# Neural-network predictions for real and hypothetical materials (not simulated directly)

Formula & Symmetry & System & Theory & Surface energy per unit area [J m⁻²] \\
\hline
Mg$_{6}$AuY$_{5}$ & No. 71 & (001) surface & ML-r²SCAN & 1.0 \\
Hf2TiNi9 & R-3m & (21-31) surface & ML-r²SCAN & 2.4 \\